* InAlP₂(110) covered by Gd: ML-r2SCAN meta-GGA interface energy -3.0 J/m²
* Au6 O1 Rb12 (R-3, #148), (21-31) surface: ML-r²SCAN+rVV10 work function 2.0 eV
* Al2 Ir1 Mo6 Re1 Zr4 (C2/m, #12): ML-r2SCAN meta-GGA estimated band gap 0.0 eV
* NiP glass (atomic ratio Ni:P = 28:72, mass density 2.555 g cm⁻³): ML-r²SCAN+rVV10 (remark: a learned potential made the glass) Young's modulus 108 GPa